Compound	Space group	System	Theory	Remark	Result
MgCoRh2	Pmm2	(110) face	ML-r²SCAN	-	work function φ 4.28 eV
α-Pt2Si (101) with a tetragonal ZnGeP2 (100) overlayer	-	-	ML-r²SCAN+rVV10	this method failed a lab check	interface separation energy 1.97 J/m²